Estimated by a model fitted to DFT

| formula | functional | remark | work of separation W_sep [J/m^2] |
|---|---|---|---|
| rhombohedral InSe(0001) with a hexagonal Nb2GaC(0001) overlayer | ML-r2SCAN+rVV10 | this method failed a lab check: work of separation | 2.23 |
| interface between Cu(001) and fluorite-type ThO2(110) | ML-r2SCAN+rVV10 | this method failed a lab check: a work of adhesion's change between two substrates | 1.03 |
| tetragonal WSi2(001) with a tetragonal YSi2(101) overlayer | ML-r2SCAN+rVV10 | - | 2.61 |
| fcc Cu(111) with a hexagonal Hf(0001) overlayer | ML-r2SCAN+rVV10 | - | 4.01 |
| Pnma NiGe(001) on P-3m1 CaMg2N2(10-11) | ML-r2SCAN+rVV10 | this method failed a lab check: work of separation | 1.46 |
| interface between Ce(001) and rutile-type MgF2(101) | ML-r2SCAN+rVV10 | this method failed a lab check: a work of adhesion's change between two substrates | 0.78 |
| P6/mmm YB2(10-10) on Fm-3m CeO2(110) | ML-r2SCAN+rVV10 | this method failed a lab check: work of separation | 3.57 |
| C2/m NbTe2(20-1) on P63/mmc Ru(10-11) | ML-r2SCAN+rVV10 | - | 2.14 |
| hexagonal ScB2(10-11) with a body-centered cubic Mo(111) overlayer | ML-r2SCAN+rVV10 | - | 3.59 |
| trigonal ZrSe2(0001) with a tetragonal TeO2(110) overlayer | ML-r2SCAN+rVV10 | - | 0.27 |
| antifluorite K2S(111) with a body-centered cubic Na(111) overlayer | ML-r2SCAN+rVV10 | this method failed a lab check: work of separation | 0.3 |
| Pm-3m YAg(111) on P63/mmc AuSn(0001) | ML-r2SCAN+rVV10 | - | 3.33 |